Surrogate-model predictions

Crystal; Method; Remark; Work of separation [J/m²]
TaC(100) on Yb(111); estimated r2SCAN+rVV10; -; 2.24
Fm-3m Li2O(111) on R-3m NaLuS2(10-14); estimated r2SCAN+rVV10; -; 0.61
LiPd(0001) on Sm₂O₂S(011̄1); estimated r2SCAN+rVV10; this method failed a lab check: work of separation; 1.67
FePt(001) on Hf₂Ge(112); estimated r2SCAN+rVV10; -; 4.13
CuTe(001) on ErAs(100); estimated r2SCAN+rVV10; -; 0.52
Ag₃PS₄(100) on TlI(001); estimated r2SCAN+rVV10; -; 0.49
Au(111) on Ta(100); estimated r2SCAN+rVV10; -; 4.14
Fd-3m TiW(110) [bcc (110)] on I4/m Ti5Te4(100); estimated r2SCAN+rVV10; -; 1.56
Pt₅Se₄(001) on BaS(100); estimated r2SCAN+rVV10; this method failed a lab check: work of separation; 0.82
RbCl(100) on BaSe(100); estimated r2SCAN+rVV10; -; 0.55
PrCd(111) on TaGe₂(101̄1); estimated r2SCAN+rVV10; -; 2.77
RuSe₂(100) on AgIn₅Se₈(001); estimated r2SCAN+rVV10; -; 0.76
P63/mmc Mo2GaC(0001) on Fm-3m Na2S(111); estimated r2SCAN+rVV10; this method failed a lab check: work of separation; 0.96
Au(100) on YGe₃(010); estimated r2SCAN+rVV10; -; 2.72
TiRe(110) on CuNbO₃(110); estimated r2SCAN+rVV10; this method failed a lab check: work of separation; 2.86
I4/mmm ZrAl3(101) on P-62m TaN(10-10); estimated r2SCAN+rVV10; -; 3.58